Estimates, from a fitted model

For each compound: ML-estimated Young's modulus [GPa]; ML-estimated thermal conductivity [W/(m K)]
Cd₅La₄Ge₆: 100 7.1
Ru₀.₆Pt₀.₄: 390 74
Al₃Gd₅: 80 5.3
CaNiSi: 90 19.3
Hf5Si3: 240 18.0
RuPPt: 230 39.4
Al₂₃Gd₆ (Fm-3m): 120 20.5
MoAlTi₃N: 270 6.1
NiCu₂Al: 150 106
CeScMo: 67 9.5
Ge₀.₇₁Sn₀.₂₉: 90 7.3
Hf2Zr3C2O3: 290 16.5
Ga2O7Si2 (P-1): 180 6.9
BiSrNO: 80 2.31
Al₀.₆₄In₀.₁₆Co₆.₃₂W₀.₈₈: 250 16.9
Mn₀.₈₇Ag₀.₁₃: 150 11.4
Zr₀.₅₅Y₀.₄₅O₁.₉₂₆: 230 2.42
Ce₅Ga₀.₇₂Si₂.₂₈ (P6₃/mcm): 72 1.07
DySbPd (P-62m): 120 2.10
CrAsO4: 170 8.7
Ag₃Co (Pmmn): 100 55
Ce0.0264Ta0.3036Fe0.22Al0.45: 240 5.5
V₅GeB₂: 370 28.6
Co₁.₆₄MnGa₁.₃₆: 200 8.9